Approximate values from a learned model for known or invented materials:

With ML-r²SCAN, we obtain for crystalline Sn3Au on amorphous ZrO2 (remark: a learned potential made the glass) an unrelaxed W<sub>ad</sub> of 0.49 J/m^2.

Calculations on Rb2NaCuF6 [I4/mmm] with ML-HSE06, on the structure from r2SCAN+U yield an electronic contribution to the dielectric constant of 2.35.

Calculations on amorphous silicon-antimony-sulfur (10 at.% Si, 37 at.% Sb and 53 at.% S) with ML-r2SCAN+D3 (remark: a learned potential made the glass) yield a formation energy per atom of -0.30 eV atom⁻¹.

Calculations on one vanadium and one ruthenium atom with their lattice sites swapped in V<sub>4</sub>CoRu<sub>5</sub> [P4/mmm] (charge: 0) with ML-r²SCAN yield a site-exchange energy for two neighboring atoms of 0.15 eV.

With ML-HSE, we obtain for layered perovskite Rb<sub>2</sub>La<sub>2</sub>Ti<sub>3</sub>O<sub>10</sub> a predicted band gap of 3.54 eV.

With ML-HSE06 + SOC, we obtain for a Hg<sub>x</sub>Mg<sub>1−x</sub>Se (x = 0.625)/MgSe<sub>1−x</sub>Te<sub>x</sub> (x = 0.0625) heterostructure, coherently strained to (001)-oriented InP (remark: this method failed a lab check) a valence-band edge of Hg<sub>0.625</sub>Mg<sub>0.375</sub>Se above that of MgSe<sub>0.9375</sub>Te<sub>0.0625</sub> of 0.67 eV.

With ML-r2SCAN+U+rVV10, we obtain for Mn<sub>6</sub>Ag<sub>3</sub>OF<sub>29</sub> [Pm] an average electron effective mass of 4.8 m_e.

With ML-r2SCAN+rVV10, we obtain for PbTe<sub>6</sub>F<sub>2</sub> [P-1] a compression modulus of 24.8 GPa.

With ML-HSE, we obtain for amorphous germanium-silicon-selenium (14 at.% Ge, 3 at.% Si and 83 at.% Se) (remark: a learned potential made the glass) a predicted band gap E<sub>g</sub> excluding band-tail states of 2.37 eV.

With ML-r2SCAN+rVV10, we obtain for BeGeP<sub>2</sub> [Pna2<sub>1</sub>] a directionally averaged lattice thermal conductivity κ<sub>l</sub> at room temperature for a monoisotopic composition (Peierls–Boltzmann equation, r2SCAN) of 63 W/(m·K).

Calculations on a-Ti<sub>19.3</sub>Zr<sub>14</sub>O<sub>66.7</sub> with ML-r2SCAN+rVV10 (remark: a learned potential made the glass) yield a Young modulus of 131 GPa.

Calculations on a Fm-3m Be<sub>2</sub>C(111)/P4/nmm InBi(001) junction with ML-r2SCAN+rVV10 (remark: this method failed a lab check) yield a work of separation of 0.41 J/m^2.

Calculations on the Sr(111)–Y<sub>2</sub>O<sub>3</sub>(110) interface with ML-r2SCAN+rVV10 (remark: this method failed a lab check) yield a work of separation of 0.91 J/m^2.

With ML-HSE06 + SOC, we obtain for In0.6875Al0.1875Ga0.125As0.6875P0.3125/In0.8125Al0.1875As on InP(001) (remark: this method failed a lab check) a conduction-band edge of In<sub>0.8125</sub>Al<sub>0.1875</sub>As above that of In<sub>0.6875</sub>Al<sub>0.1875</sub>Ga<sub>0.125</sub>As<sub>0.6875</sub>P<sub>0.3125</sub> of -0.16 eV.

Calculations on a Fm-3m Au(111)/P4/mmm FePt(100) junction with ML-r2SCAN+rVV10 (remark: this method failed a lab check) yield a work of separation of 3.20 J/m^2.

Calculations on an In<sub>3</sub>Tc electrode on amorphous SiO<sub>2</sub> with ML-r²SCAN (remark: a learned potential made the glass; this method failed a lab check) yield an effective work function of 4.07 eV.

Calculations on monolayer ZrS2 on Pd(111) with ML-r2SCAN+rVV10 with HSE06 band edges (remark: this method failed a lab check) yield a Φ<sub>Bn</sub> of 0.62 eV.

Calculations on the ScCuAl(0 0 1) surface [Imma] with ML-r2SCAN+rVV10 yield an E<sub>vac</sub> − E<sub>F</sub> of 3.75 eV.

With ML-r²SCAN, we obtain for CaLa<sub>2</sub>Ag<sub>5</sub>Ge<sub>2</sub>P<sub>2</sub> [P6<sub>3</sub>/mmc] a Drude plasma frequency of 2.84 eV.

Calculations on the ordered PtSb<sub>0.75</sub>As<sub>0.25</sub>(11-20) surface [P-6m2] with ML-r²SCAN yield an E<sub>vac</sub> − E<sub>F</sub> of 4.78 eV.

With ML-HSE, we obtain for a copper interstitial defect in SnSeS [P3m1] (remark: further charges may be stable) an ε(+/0) − E<sub>v</sub> of 1.61 eV.

Calculations on CdMn<sub>4</sub>S<sub>2</sub>H<sub>4</sub>Cl<sub>2</sub> [C2/m] with ML-r2SCAN+rVV10 yield a hole eff. mass of 2.52 m_e.

Calculations on Cd3ZrTe2Cl6 [C2/m] with ML-r2SCAN+rVV10 yield a hole eff. mass of 1.34 m_e.

With ML-HSE06+D3, we obtain for Rb2Ho2Ti2Cu2S9 [P-1] (remark: 4f levels left out) a predicted band gap of 1.95 eV.

Calculations on a-Sn<sub>26.1</sub>Ga<sub>5.8</sub>Zr<sub>2.4</sub>O<sub>65.7</sub> with ML-r2SCAN+rVV10 (remark: a learned potential made the glass) yield a Young modulus of 131 GPa.

Calculations on a strontium interstitial in ordered Ba<sub>0.5</sub>Sr<sub>2.5</sub>Bi<sub>2</sub> [P-3m1] with ML-HSE (remark: further charges may be stable) yield an ε(+/0) − E<sub>v</sub> of 0.88 eV.

Calculations on the Ir(001)–Sr-terminated SrSnO<sub>3</sub>(010) interface with ML-r2SCAN+rVV10 with HSE06 band edges yield a Φ<sub>Bn</sub> of 0.65 eV.

Calculations on Pca21 HfO2(100) on P42/mnm GeO2(100) with ML-r2SCAN+rVV10 (remark: this method failed a lab check) yield a work of separation of 2.20 J/m^2.

Calculations on CoAl(110) on SiO2(100) (rutile structure) with ML-r2SCAN+rVV10 (remark: this method failed a lab check) yield a work of separation of 0.29 J/m^2.

Calculations on the (100) surface of Sc3GaMg [Pm-3m] with ML-RPBE yield a DFT-RPBE adsorption energy E<sub>ads</sub> of H of -0.89 eV.

Calculations on GaAs0.5Sb0.5/Cd0.125Mg0.875Se on Zn0.25Cd0.75Se(001) with ML-HSE06 + SOC (remark: this method failed a lab check) yield a valence-band edge of GaAs<sub>0.5</sub>Sb<sub>0.5</sub> above that of Cd<sub>0.125</sub>Mg<sub>0.875</sub>Se of 2.05 eV.

Calculations on amorphous Ge29Ga15As2S54 with ML-r2SCAN+D3 (remark: a learned potential made the glass) yield a predicted band gap E<sub>g</sub> excluding band-tail states of 1.93 eV.